A fitted model's guesses for possibly hypothetical materials (not simulated directly).

ML-r²SCAN+rVV10 with HSE06 band edges run on PbClF(001) covered by Ga₄GeO₈(201̄), lattice match 2 finished: Ev(Ga₄GeO₈) - Ev(PbClF) = -1.59 eV
ML-DFT (PBEsol) run on Cu10Zn (space group P-4m2) finished: predicted bandgap energy = 0.00 eV
ML-HSE06 hybrid DFT run on TaTiYO₆ (space group P2₁2₁2₁) finished: electronic contribution to the dielectric constant = 4.55
ML-r2SCAN meta-GGA run on Ca₂GeO₄ (space group R3̄) finished: direction-averaged phonon thermal conductivity of the isotopically pure crystal at 300 K from the Boltzmann transport equation with r2SCAN = 4.4 W/(m·K)
ML-r²SCAN and r²SCAN+rVV10 run on NbOBr3 (space group P-421m) finished: electronic contribution to the dielectric constant = 4.42
ML-r2SCAN meta-GGA run on K2Sr6Mg3Ir6O21 (space group Imma) finished: K0 = 145 GPa
ML-r²SCAN+rVV10 with HSE06 band edges run on monolayer PtS2 on TaN(100) (remark: this method failed a lab check) finished: ΦBn = 1.13 eV
ML-r²SCAN+rVV10 run on CuPd(110) bonded to β-silicon nitride-structured Si₃N₄(0001) (remark: this method failed a lab check) finished: work of separation = 2.05 J/m2